Estimated by a model fitted to DFT

With estimated DFT-HSE06, we obtain for the Mg_{Ga}–Mn_{Ga} pair in monoclinic gallium sesquioxide (remark: shallow levels aren't counted) a (1−/2−) charge transition level above the VBM of 3.29 eV.
Calculations on the C_{As}–F_{As} pair in zinc-blende gallium monoarsenide in F-43m, #216 with ML-estimated DFT-HSE06 (remark: shallow levels aren't counted) yield a (1+/0) charge transition level above the VBM of 0.96 eV.
With surrogate DFT-HSE06, we obtain for the Ca_{Zr}–V_{Zr} pair in monoclinic zirconium(IV) oxide in P21/c, #14 (remark: shallow levels aren't counted) a (4−/6−) charge transition level above the VBM of 2.67 eV.
Calculations on the Ta_{Al}–Zn_{Al} pair in rhombohedral perovskite lanthanum aluminium oxide with surrogate DFT-HSE06 (remark: shallow levels aren't counted) yield a (2+/1+) charge transition level above the VBM of 0.38 eV.
With ML-estimated DFT-HSE06, we obtain for the Sc_{Al}–Y_{Al} pair in 2H-aluminium nitride (remark: shallow levels aren't counted) a (0/1−) charge transition level above the VBM of 5.48 eV.
Calculations on the Cu_{Hf}–La_{Hf} pair in m-hafnium(IV) oxide with ML-DFT-HSE06 (remark: shallow levels aren't counted) yield a (2−/3−) charge transition level above the VBM of 2.48 eV.
Calculations on the Ca_{Si}–Ga_{Si} pair in alpha-quartz silicon(IV) oxide in P3221, #154 with ML-DFT-HSE06 (remark: shallow levels aren't counted) yield a (2−/3−) charge transition level above the VBM of 4.76 eV.
Calculations on Be on Zn's site next to a vacancy of Te in ZnTe in F-43m with ML-DFT-HSE06 (remark: shallow levels aren't counted) yield a (2+/0) charge transition level above the VBM of 1.07 eV.
With estimated DFT-HSE06, we obtain for the Re_{Hf}–H_{i} pair in monoclinic ordered Hf0.5Zr0.5O2 in Pc, #7 (an ordered alloy) (remark: shallow levels aren't counted) a (1−/2−) charge transition level above the VBM of 4.63 eV.
With ML-predicted DFT-HSE06, we obtain for the Al_{C}–Pt_{C} pair in cubic diamond (carbon) (remark: shallow levels aren't counted) a (1−/2−) charge transition level above the VBM of 4.49 eV.
With ML-estimated DFT-HSE06, we obtain for the O_{Si}–Fe_{i} pair in 3C-carborundum (remark: shallow levels aren't counted) a (2+/1+) charge transition level above the VBM of 0.77 eV.
Calculations on Ta on Ga's site next to Te on N's site in wurtzite GaN in P63mc with estimated DFT-HSE06 (remark: shallow levels aren't counted) yield a (2+/1+) charge transition level above the VBM of 2.15 eV.